rubidium hexafluorophosphate (space group Pnma, no. 62) by ML-HSE06 => refr. index 1.360
Rh4Cu3Si (space group P3m1) by ML-r2SCAN => reflectivity (633 nm) 61.4 %
La2SnOs4Si3 (space group P-4m2) by ML-r2SCAN => square root of the mean-square Fermi velocity 3.94 ×10⁵ m/s
a-Nb₂₄.₇₇La₄.₈₃Ca₀.₆O₆₉.₇₉ by ML-r2SCAN with HSE06's shift (remark: a learned potential made the glass; this method failed a lab check) => n at 633 nm 2.120
CsZnInF6 (space group Imma) by ML-r2SCAN => density of states effective mass of holes 3.87 m₀
AgSbSe2 (space group Pnma), at 300 K by ML-r2SCAN+rVV10 => v_median of heat-carrying phonons 1.26 km s⁻¹
Cs2Zn2O3 (space group P21/c) by ML-r2SCAN shifted to the HSE06 gap => predicted absorption onset relative to the band gap 0.072 eV
ordered CdSnSb₀.₇₅As₀.₇₅P₀.₅ (space group C2/c, no. 15), temperature: 300 K by ML-r2SCAN => ω at 50% κph accumulation 24.3 cm-1
CrCl₂Ir (space group R-3m, no. 166) by ML-r2SCAN => cell volume per atom 21.8 Å³ per atom
GaTeCl (space group Pnnm) by ML-r2SCAN shifted to the HSE06 gap + SOC => refractive index nc at 589 nm 2.72
Pb₃O₂(OH)Cl (space group Pmc2₁, no. 26) by ML-r2SCAN+rVV10 => band gap pressure coefficient -68 meV/GPa
Mg₂Sc₃Zn₃Cu₆ (space group R-3m, no. 166) by ML-r2SCAN => universal anisotropy 0.79
LaFe₂O₂ (space group P-3m1, no. 164) by ML-r2SCAN+rVV10 => imaginary part of the interband dielectric function at 0.5 eV 15.9
SrMoSi (space group P-6m2, no. 187) by ML-r2SCAN => shear-wave speed cs 2.63 km s⁻¹
AlCr₃Fe₆BPt₂₆ (space group Pm, no. 6) by ML-r2SCAN => Poisson coefficient 0.344
LiTl₃Zr₂S₆ (space group C2/m, no. 12) by ML-r2SCANh => predicted smallest direct gap 2.02 eV
copper tantalum nitride (space group P4/mmm, no. 123) by ML-r2SCAN => shear-wave speed cs 3.12 km s⁻¹
Tl2GeS3 (space group P-1) by ML-r2SCAN and r2SCAN+rVV10 => ωLO,max 436 cm-1
Y₁₈Zr₆MnCu₃O₃₉ (space group P1, no. 1), temperature: 300 K by ML-r2SCAN => v_median of heat-carrying phonons 3.19 km s⁻¹
ordered Rb₀.₆K₀.₄H (space group C2/m, no. 12) by ML-r2SCAN+rVV10 => density of states effective mass of holes 3.48 m₀
Sr₂NiRhIn₄ (space group Amm2, no. 38) by ML-r2SCAN => ratio of bulk modulus to shear modulus 1.86
TlAlS2 (space group C2/c) by ML-r2SCAN+rVV10 => Young modulus 33.6 GPa
Mg₃Al₄Zn₂ (space group P-3m1, no. 164) by ML-r2SCAN => shear-wave speed cs 2.79 km s⁻¹
Pd (111) [Fm-3m]/Lu₂Sn₂O₇ (110) [Fd-3m] by ML-r2SCAN+rVV10 => minimum distance across the interface d_min 2.08 Å